Ni12GeS2 (space group C2/c) was studied in ML-DFT (r2SCAN), where its electrical resistivity at 300 K equals 49 micro-ohm cm.